Machine-learning estimates, not calculations

| Formula | Functional | Remark | Work of separation [J/m²] |
|---|---|---|---|
| tetragonal PaAs2(001) on a hexagonal MoS2(0001) substrate | ML-predicted r²SCAN+rVV10 | this method failed a lab check: work of separation | 0.46 |
| D88 Ti5Si3(10-11) on an orthorhombic Ag2O3(110) substrate | ML-predicted r²SCAN+rVV10 | this method failed a lab check: work of separation | 8.27 |
| hexagonal Ti(0001) on a monoclinic Ag2ZnSiO4(010) substrate | ML-predicted r²SCAN+rVV10 | this method failed a lab check: work of separation | 3.66 |
| L12 ThRh3(100) on a β-BaO2H2(001) substrate | ML-predicted r²SCAN+rVV10 | this method failed a lab check: work of separation | 1.06 |
| F-43m ZnTe(110) on F-43m CdSe(110) | ML-predicted r²SCAN+rVV10 | - | 0.95 |
| B2 VTc(111) on a tetragonal TiAl3(112) substrate | ML-predicted r²SCAN+rVV10 | - | 4.16 |
| rock-salt InTe(100) on a TiO2(101) [P4_2/mnm] substrate | ML-predicted r²SCAN+rVV10 | this method failed a lab check: work of separation | 0.68 |
| tetragonal TiSb2(101) on a tetragonal AlInP2(100) [zincblende (110)] substrate | ML-predicted r²SCAN+rVV10 | this method failed a lab check: work of separation | 1.07 |
| orthorhombic Sr2Ge(010) on a trigonal HfS2(0001) substrate | ML-predicted r²SCAN+rVV10 | - | 1.06 |
| columbite CaNb2O6(100) on a ferroelectric orthorhombic HfO2(210) substrate | ML-predicted r²SCAN+rVV10 | - | 1.79 |
| Cmcm NbB(001) on Fm-3m Mg2Si(110) | ML-predicted r²SCAN+rVV10 | this method failed a lab check: work of separation | 2.82 |
| Pm-3m ScPd3(111) on P63/mmc Ru(0001) | ML-predicted r²SCAN+rVV10 | - | 3.99 |
| α-W(100) on a hexagonal YB2(10-11) substrate | ML-predicted r²SCAN+rVV10 | - | 4.08 |
| rhombohedral KNdTe2(0001) on an orthorhombic SrCaSn(100) substrate | ML-predicted r²SCAN+rVV10 | - | 0.59 |
| orthorhombic CrB(010) on an orthorhombic VB(010) substrate | ML-predicted r²SCAN+rVV10 | - | 8.48 |
| orthorhombic ScSi(111) on a cubic YZn(100) substrate | ML-predicted r²SCAN+rVV10 | - | 2.24 |
| cubic HfW2(100) on a stannite Ag2ZnSnS4(001) substrate | ML-predicted r²SCAN+rVV10 | this method failed a lab check: work of separation | 3.56 |
| fcc Cu(100) on a tetragonal Hf3Si2(111) substrate | ML-predicted r²SCAN+rVV10 | - | 3.34 |
| Mg(0001) on SiO2(100) (rutile structure) | ML-predicted r²SCAN+rVV10 | this method failed a lab check: a work of adhesion's change between two substrates | 0.47 |
| cubic YZn(111) on an antiperovskite Ti3AlC(100) substrate | ML-predicted r²SCAN+rVV10 | - | 3.01 |
| orthorhombic Ru4Si3(001) on an orthorhombic In4Se3(100) substrate | ML-predicted r²SCAN+rVV10 | this method failed a lab check: work of separation | 1.82 |
| tetragonal BiOCl(001) on a tetragonal BaTiO3(100) substrate | ML-predicted r²SCAN+rVV10 | - | 0.61 |
| Cmc21 Zn2PN3(100) on R3m MoS2(0001) | ML-predicted r²SCAN+rVV10 | - | 0.44 |
| I4/mcm Zr2Ni(211) on I41/amd Sn(110) | ML-predicted r²SCAN+rVV10 | - | 2.72 |